Surrogate-model predictions

Q: What does surrogate r2SCAN+rVV10 give for I-43m Pd16S7(110) on Fd-3m HfMo2(110)?
A: The interface separation energy is 4.57 J m⁻².

Q: What does surrogate r2SCAN+rVV10 give for P-62m TaN(10-10) on Pnma IrGe(001)?
A: The interface separation energy is 3.35 J m⁻².

Task: estimate the surrogate r2SCAN+rVV10 result for the interface between Zr(0001) and O-terminated PtCoO$_{2}$(0001) (delafossite structure) (remark: this method has passed no lab check, and failed one on pairs that react).
Answer: work of interfacial separation per unit area 5.87 J m⁻²

Q: What does surrogate r2SCAN+rVV10 give for I-42m Cu$_{2}$ZnSiTe$_{4}$(110) on Fd-3m Ge(110)?
A: The interface separation energy is 1.08 J m⁻².